Predictions of a model fitted to DFT for possibly hypothetical materials.

With ML-r²SCAN+rVV10, we obtain for bilayer TiCl2Br2 (remark: this method failed a lab check) a work of separation of 0.176 J/m².

With ML-r²SCAN+rVV10, we obtain for bilayer NaW2O2Br6 (remark: this method failed a lab check) a work of separation of 0.242 J/m².